Surrogate-model predictions

We ran ML-r²SCAN on Pt migration by the interstitial mechanism in YF3 (Pnma) (orthorhombic, charge +2) and found that its migration barrier is 1.86 eV. We ran surrogate HSE on the barium-oxygen pair (Ba_Al–O_N) in aluminum nitride (AlN) (remark: shallow levels aren't counted) and found that its (−/2−) level's depth below the conduction band minimum is 0.05 eV. We ran ML-HSE on titanium hopping between interstitial positions in β-silicon nitride (P6₃/m, #176) (charge state +1) and found that its migration barrier is 0.95 eV. When the beryllium-nitrogen pair (Be_Ge–Nᵢ) in argutite (germanium dioxide) is calculated with ML-estimated HSE, the association energy (positive = bound) for Be_Ge (q = -1) + Nᵢ (q = +1) -> (Be_Ge–Nᵢ) (q = 0) is 2.87 eV. We ran surrogate HSE on C on N's site next to interstitial Cu in wurtzite GaN (P63mc) and found that its association energy (positive = bound) for C_N (q = 0) + Cuᵢ (q = +1) -> (C_N–Cuᵢ) (q = +1) is 1.3 eV. When the niobium-strontium pair (Nb_Sc–Sr_Sc) in C-type scandium oxide is calculated with surrogate HSE, the association energy (positive = bound) for EF = Ev + Eg/2 is 0.67 eV. When the iron-fluorine pair (Fe_Cd–Fᵢ) in cadmium telluride (CdTe) is calculated with ML-HSE (remark: shallow levels aren't counted), the (0/−) level's depth below the conduction band minimum is 1.11 eV. When Li on Al's site next to Zr on Al's site in α-Al2O3 (R-3c) is calculated with surrogate HSE, the association energy (positive = bound) for p-type limit, EF = Ev is -0.17 eV. We ran ML-HSE on Si on Y's site next to Zn on Y's site in cubic Y2O3 (Ia-3) and found that its association energy (positive = bound) for Si_Y (q = +1) + Zn_Y (q = 0) -> (Si_Y–Zn_Y) (q = +1) is 0.95 eV. We ran estimated HSE on a germanium atom occupying a silicon lattice site next to vanadium at an interstitial site in alpha-quartz silica (P3₂21, #154) and found that its association energy (positive = bound) for Ge_Si (q = 0) + vanadiumᵢ (q = 0) -> (Ge_Si–vanadiumᵢ) (q = 0) is 1.18 eV. When the iron-hydrogen pair (Fe_Cu–Hᵢ) in cuprite cuprous oxide is calculated with ML-predicted HSE, the association energy (positive = bound) for Fe_Cu (q = +1) + Hᵢ (q = 0) -> (Fe_Cu–Hᵢ) (q = +1) is 0.29 eV. When the lanthanum-manganese pair (La_Zr–Mn_Zr) in baddeleyite (zirconia) is calculated with estimated HSE, the association energy (positive = bound) for La_Zr (q = 0) + Mn_Zr (q = +1) -> (La_Zr–Mn_Zr) (q = +1) is 0.69 eV.